Estimates for ideal, clean interfaces

surrogate r2SCAN+rVV10 gives fcc Cu(100)/cubic RbGeI3(100) (remark: this method failed a lab check: work of separation) a W_sep of 0.83 J m-2. surrogate r2SCAN+rVV10 predicts that tetragonal Ti5Te4(110)/B2 TiTc(110) has a W_sep of 2.17 J m-2. surrogate r2SCAN+rVV10 predicts that cubic CoGa(110)/tetragonal Ba2CaWO6(112) (remark: this method failed a lab check: work of separation) has a W_sep of 1.36 J m-2. surrogate r2SCAN+rVV10 predicts that R-3 Pd20Te7(11-20) on R-3m Bi(0001) has a W_sep of 1.08 J m-2. surrogate r2SCAN+rVV10 predicts that C49 ZrSi2(010)/cubic TiIr3(110) has a W_sep of 5.78 J m-2. surrogate r2SCAN+rVV10 predicts that fcc Au(100)/β-Ta2N(0001) has a W_sep of 4.7 J m-2. surrogate r2SCAN+rVV10 gives β-Ta2N(0001)/L12 NbIr3(111) a W_sep of 6.03 J m-2. surrogate r2SCAN+rVV10 gives C15 NdMg2(111)/trigonal Ti6O(0001) a W_sep of 2.81 J m-2. surrogate r2SCAN+rVV10 predicts that cubic Yb(111)/orthorhombic SrCO3(100) (remark: this method failed a lab check: work of separation) has a W_sep of 0.89 J m-2. surrogate r2SCAN+rVV10 predicts that tetragonal Pt3Ge(112)/cubic NbN(100) has a W_sep of 2.51 J m-2. surrogate r2SCAN+rVV10 predicts that P6/mmm BaAg5(0001) on P6322 BaAl2O4(0001) (remark: this method failed a lab check: work of separation) has a W_sep of 1.28 J m-2. surrogate r2SCAN+rVV10 predicts that B2 TiTc(111)/hexagonal Mg(0001) has a W_sep of 2.68 J m-2. surrogate r2SCAN+rVV10 gives tetragonal WB(001)/cubic antiperovskite K3AuO(110) (remark: this method failed a lab check: work of separation) a W_sep of 0.64 J m-2. surrogate r2SCAN+rVV10 gives tetragonal Ir3Si(110)/fcc Rh(111) a W_sep of 5.08 J m-2. surrogate r2SCAN+rVV10 predicts that hexagonal BaNiO3(10-10)/orthorhombic LiC(011) has a W_sep of 0.6 J m-2. surrogate r2SCAN+rVV10 gives Be(0001) on Al-ended LiAlO2(101) (γ-LiAlO2 structure) (remark: this method failed a lab check: a work of adhesion's change between two substrates) a W_sep of 1.12 J m-2. surrogate r2SCAN+rVV10 gives hexagonal Be(10-10)/face-centered cubic Ni(111) a W_sep of 4.54 J m-2. surrogate r2SCAN+rVV10 predicts that Ccce AuSn4(010) on R-3m Ti5Al2C3(0001) has a W_sep of 3.39 J m-2. surrogate r2SCAN+rVV10 predicts that hexagonal HfB2(0001)/cubic ZnSe(111)B (remark: this method failed a lab check: work of separation) has a W_sep of 2.9 J m-2. surrogate r2SCAN+rVV10 gives antiperovskite Ti3AlC(100)/hexagonal Ru(10-10) a W_sep of 4.91 J m-2. surrogate r2SCAN+rVV10 predicts that hexagonal InN(11-20)/monoclinic NdSe2(100) has a W_sep of 1.38 J m-2. surrogate r2SCAN+rVV10 predicts that the Si-terminated Ti3SiC2(0001)/Co(0001) interface (remark: this method has passed no lab check, and failed one on pairs that react) has a W_sep of 4.44 J m-2. surrogate r2SCAN+rVV10 gives hexagonal C(0001)/trigonal V6C5(0001) a W_sep of 0.38 J m-2. surrogate r2SCAN+rVV10 predicts that Pmn21 WTe2(001) on Fm-3m Rb2Te(111) (remark: this method failed a lab check: work of separation) has a W_sep of 0.24 J m-2.